Estimated by a model fitted to DFT

Compound, Theory, Remark, Work of separation [J/m²]
P63/mmc AuSn(0001) on P-62m Pd2Si(0001), estimated r2SCAN+rVV10, -, 2.4
CoAl(110)/Mo2GaC(10-12), estimated r2SCAN+rVV10, -, 3.14
P63/mmc Nb2GaC(0001) on F-43m GaAs(111)B, estimated r2SCAN+rVV10, this method failed a lab check: work of separation, 3.67
hexagonal NbN(10-11)/Bi2Se3O10(110), estimated r2SCAN+rVV10, this method failed a lab check: work of separation, 4.14